RbSc3Cr2O8(OH)6 (R-3m) by ML-r²SCAN + spin-orbit coupling => conduction band spin splitting parameter αc 0.0000 eV Å
K₅AuSe₈ (P4̄2m, No. 111) by ML-r²SCAN + spin-orbit coupling => conduction band spin splitting parameter αc 0.1170 eV Å
BaIF (P4/nmm, No. 129) by ML-r²SCAN + spin-orbit coupling => conduction band spin splitting parameter αc 0.0000 eV Å
AlCuSrS₃ (P2₁/m, No. 11) by ML-r²SCAN + spin-orbit coupling => conduction band spin splitting parameter αc 0.0000 eV Å
AuS₂H (P1̄, No. 2) by ML-r²SCAN + spin-orbit coupling => conduction band spin splitting parameter αc 0.0000 eV Å
C5H5BClF4N (C2/c) by ML-r²SCAN + spin-orbit coupling => conduction band spin splitting parameter αc 0.0000 eV Å
K₂TeO₄ (Pnma, No. 62) by ML-r²SCAN + spin-orbit coupling => conduction band spin splitting parameter αc 0.0000 eV Å
Sr2Zn(BO3)2 (R-3m) by ML-r²SCAN + spin-orbit coupling => conduction band spin splitting parameter αc 0.0000 eV Å